Surrogate-model predictions

Calculations on the Ca-terminated orthorhombic perovskite-structured CaSnO3 (010)–Al (111) interface with ML-estimated r2SCAN+rVV10 (remark: this method failed a lab check: a work of adhesion's change between two substrates) yield a work of separation of 1.3 J m⁻².
Calculations on a PtSi (100)/TaN (10-10) (P-62m) junction with ML-estimated r2SCAN+rVV10 yield a work of separation of 3.47 J m⁻².
Calculations on a TaAs (001)/Cu15Si4 (100) junction with ML-estimated r2SCAN+rVV10 yield a work of separation of 4.15 J m⁻².
Calculations on a NbSi2 (10-11)/YB12 (100) junction with ML-estimated r2SCAN+rVV10 yield a work of separation of 3.33 J m⁻².